Surrogate-model predictions

monoclinic ZrO2 [P21/c], 1NN complex of Ba at a site normally held by Zr with Si occupying one O site
functional: estimated HSE06
pair binding energy for a Fermi level at the host's own trapped hole's level: 1.39 eV

4H-SiC [P63mc], Sn on Si's site next to a vacancy of C
functional: estimated HSE06
binding energy associated with Sn_Si(0) + v_C(-1) → Sn_Si–v_C(-1): 1.79 eV

2H-WS2 [P63/mmc], Ag on W's site next to B on W's site
functional: estimated HSE06
Fermi-level-dependent binding energy at mid-gap: 0.45 eV

Y3Al5O12, interstitially diffusing C, q = -2, garnet
functional: ML-predicted r2SCAN
migration barrier: 1.53 eV

bixbyite In2O3, nearest-neighbour pair of Y on the In sublattice and a single Ba atom replacing In
functional: surrogate HSE06
remark: shallow levels aren't counted
energy of the 0/-1 transition below the conduction band bottom: 1.75 eV

monoclinic Ga2O3, Fe_Ga-Ta_Ga pair
functional: ML-estimated HSE06
binding energy (positive if they attract) (Fe_Ga(0) + Ta_Ga(+2) → Fe_Ga–Ta_Ga(+2)): 0.09 eV

θ-Al2O3, first-neighbour pair formed by one Ti atom in place of a host Al atom and interstitial Cu
functional: estimated HSE06
binding energy (positive if they attract) (Ti_Al(0) + Cu_i(-1) → Ti_Al–Cu_i(-1)): 1.13 eV

Sc2O3 [Ia-3], interstitial Ta atoms in the +5 charge state, bixbyite
functional: estimated r2SCAN
migration barrier: 2.4 eV

wurtzite ZnO, aluminum on the zinc site paired with interstitial sodium
functional: surrogate HSE06
energy gain upon Al_Zn(+1) + Na_i(+1) → Al_Zn–Na_i(+2): -0.55 eV

hafnon (HfSiO4), Mn_Si-W_Si complex
functional: ML-HSE06
E_B (neutral): 2.2 eV

orthorhombic NiSi, Mo_Si bound to a nearest-neighbour Si vacancy
functional: ML-estimated r2SCAN
energy barrier for diffusion (excluding formation): 1.78 eV

zinc-blende GaAs, Mg_Ga substitution beside chlorine at an arsenic site
functional: estimated HSE06
remark: shallow levels aren't counted
energy of the +1/-1 transition above the valence band top: 1.23 eV

C [Fd-3m], extra C atom between lattice sites with Si substituting for C as its nearest neighbour
functional: ML-predicted HSE06
energy released by the reaction Si_C(0) + C_i(0) → Si_C–C_i(0): 1.21 eV

HfO2, +3 state of As substituting O and migrating via a O vacancy, monoclinic
functional: ML-predicted r2SCAN
long-range migration barrier: 2.71 eV

β-Si3N4, selenium replacing a nitrogen atom paired with an iron interstitial
functional: ML-estimated HSE06
binding energy (Fermi level at the valence band's top): -1.3 eV

molybdenite (molybdenum disulfide) [No. 194], vanadium in an interstitial position complexed with a S-site vacancy
functional: ML-predicted hybrid DFT (HSE06)
association energy for Fermi level in the middle of the gap (positive means attraction): 2.13 eV

rhombohedral LaAlO3, complex of In in place of one La atom and a Cl interstitial
functional: surrogate HSE06
remark: shallow levels aren't counted
transition level above valence band (0/-1): 3.24 eV

rock-salt ZrN, K_Zr–V_Zr complex
functional: estimated r2SCAN
migration barrier: 3.38 eV

α-quartz SiO2, Al substituting for Si paired with a single Si atom replacing O at nearest-neighbour distance
functional: ML-predicted HSE06
remark: shallow levels aren't counted
+1/0 level, VBM-referenced: 4.07 eV

bixbyite Y2O3, complex of substitutional Ca on the Y sublattice and a Fe interstitial
functional: ML-predicted HSE06
remark: shallow levels aren't counted
transition level below conduction band (+1/0): 3.15 eV

2H-AlN, substitutional Ti on the Al sublattice beside substitutional As on the N sublattice
functional: surrogate HSE06
neutral complex dissociation energy: 0.49 eV

wurtzite GaN, Cu_i defect adjacent to C occupying one Ga site
functional: ML-predicted HSE06
binding energy when E_F lies at the valence band's top: 0.26 eV

GaP [F-43m], Ca interstitial with charge +2, zinc-blende
functional: surrogate r2SCAN
diffusion barrier: 1.46 eV

hexagonal La2O3, C-on-O substitution adjacent to Nb at a site normally held by La
functional: ML-predicted HSE06
pair binding energy at total charge +6: 0.3 eV

diamond cubic Si [Fd-3m], Mg at a site normally held by Si in the first coordination shell of Se substituting for Si
functional: estimated HSE06
remark: shallow levels aren't counted
+1/0 level, VBM-referenced: 0.08 eV

α-SnO [P4/nmm], interstitial H next to interstitial K
functional: ML-estimated HSE06
binding energy for all-neutral constituents: -0.05 eV

cassiterite (SnO2), Be_Sn-C_Sn pair
functional: ML-HSE06
binding energy (positive if they attract) (Be_Sn(+1) + C_Sn(+1) → Be_Sn–C_Sn(+2)): 1.28 eV

bulk hexagonal BN, As_N-Cu_B pair
functional: surrogate HSE06
remark: shallow levels aren't counted
ε(-1/-2) referenced to the valence band edge: 4.43 eV

zinc-blende BAs, Si substituting for As next to Ti replacing a B atom
functional: surrogate HSE06
binding energy when E_F lies at the conduction band's bottom: 0.03 eV

SiGe, ordered as zinc blende (the real alloy is random), Sn on Si's site next to interstitial K
functional: ML-HSE06
binding energy in the neutral charge state: 0.11 eV

GeO2, interstitial Mn atom with charge +3, α-quartz
functional: ML-predicted r2SCAN
activation energy for migration: 0.37 eV

SrTiO3 [I4/mcm], Ni migration by the interstitial mechanism, tetragonal, charge +2
functional: surrogate r2SCAN
hopping barrier for long-range diffusion: 1.94 eV